Surrogate-model predictions for real and hypothetical materials

Calculations on a-Zr0.63Al0.19Ba0.18Ox with ML-r2SCAN+rVV10 (remark: a learned potential made the glass) yield a modulus of elasticity of 105 GPa.

Calculations on a-Si0.49Hf0.36P0.1Ba0.05Ox with ML-r2SCAN+rVV10 (remark: a learned potential made the glass) yield a modulus of elasticity of 74 GPa.

With ML-r2SCAN+rVV10, we obtain for amorphous B36H31N33 at 1.985 g/cm³ (remark: a learned potential made the glass) a modulus of elasticity of 143 GPa.

With ML-r2SCAN+rVV10, we obtain for a-LaNbOx (La:Nb = 83:17) (remark: a learned potential made the glass) a modulus of elasticity of 79 GPa.

With ML-r2SCAN+rVV10, we obtain for a-HfZnOx (Hf:Zn = 81:19) (remark: a learned potential made the glass) a modulus of elasticity of 142 GPa.

Calculations on a-Al0.71Ga0.16Zn0.13Ox with ML-r2SCAN+rVV10 (remark: a learned potential made the glass) yield a modulus of elasticity of 140 GPa.

With ML-r2SCAN+rVV10, we obtain for amorphous Si60Ca23Sr17 oxide (remark: a learned potential made the glass) a modulus of elasticity of 67 GPa.

With ML-r2SCAN+rVV10, we obtain for a-Zr0.38Sn0.31Zn0.17In0.14Ox (remark: a learned potential made the glass) a modulus of elasticity of 123 GPa.

With ML-r2SCAN+rVV10, we obtain for a-Hf0.55Al0.43Ge0.02Ox (remark: a learned potential made the glass) a modulus of elasticity of 154 GPa.

Calculations on a-ZnGaOx (Zn:Ga = 93:7) with ML-r2SCAN+rVV10 (remark: a learned potential made the glass) yield a modulus of elasticity of 88 GPa.

With ML-r2SCAN+rVV10, we obtain for amorphous Cr87Ti13 oxide (remark: a learned potential made the glass) a modulus of elasticity of 46 GPa.

With ML-r2SCAN+rVV10, we obtain for a-SiCaOx (Si:Ca = 86:14) (remark: a learned potential made the glass) a modulus of elasticity of 66 GPa.

Calculations on a-Ag–Zn–Te–Se (22 at.% Ag, 17 at.% Zn, 40 at.% Te and 21 at.% Se) with ML-r2SCAN+rVV10 (remark: a learned potential made the glass) yield a modulus of elasticity of 33 GPa.

With ML-r2SCAN+rVV10, we obtain for a-Ta0.63Zr0.22Si0.15Ox (remark: a learned potential made the glass) a modulus of elasticity of 92 GPa.

Calculations on a-GaAlSnOx (Ga:Al:Sn = 76:12:12) with ML-r2SCAN+rVV10 (remark: a learned potential made the glass) yield a modulus of elasticity of 127 GPa.

Calculations on a-TeZrOx (Te:Zr = 65:35) with ML-r2SCAN+rVV10 (remark: a learned potential made the glass) yield a modulus of elasticity of 56 GPa.

With ML-r2SCAN+rVV10, we obtain for In–B amorphous alloy (72 at.% In and 28 at.% B) (remark: a learned potential made the glass) a modulus of elasticity of 47 GPa.

Calculations on amorphous Nb96Al4 oxide with ML-r2SCAN+rVV10 (remark: a learned potential made the glass) yield a modulus of elasticity of 64 GPa.

Calculations on amorphous In60Cu27Nb13 oxide with ML-r2SCAN+rVV10 (remark: a learned potential made the glass) yield a modulus of elasticity of 98 GPa.

Calculations on Ca–Ti–Si–B amorphous alloy (69 at.% Ca, 11 at.% Ti, 2 at.% Si and 18 at.% B) with ML-r2SCAN (remark: a learned potential made the glass; the modulus is about 15% above a fully relaxed glass's) yield a modulus of elasticity of 22 GPa.

With ML-r2SCAN+rVV10, we obtain for a-Ag–Ge–Sb–Te (19 at.% Ag, 27 at.% Ge, 10 at.% Sb and 44 at.% Te) (remark: a learned potential made the glass) a modulus of elasticity of 33 GPa.

With ML-r2SCAN, we obtain for a-Al–Co–Ge (21 at.% Al, 19 at.% Co and 60 at.% Ge) (remark: a learned potential made the glass; the modulus is about 15% above a fully relaxed glass's) a modulus of elasticity of 97 GPa.

Calculations on Co–Hf–Nb–Ti amorphous alloy (75 at.% Co, 12 at.% Hf, 7 at.% Nb and 6 at.% Ti) with ML-r2SCAN (remark: a learned potential made the glass; the modulus is about 15% above a fully relaxed glass's) yield a modulus of elasticity of 144 GPa.

With ML-r2SCAN+rVV10, we obtain for a-Al0.69Ge0.22Sn0.09Ox (remark: a learned potential made the glass) a modulus of elasticity of 141 GPa.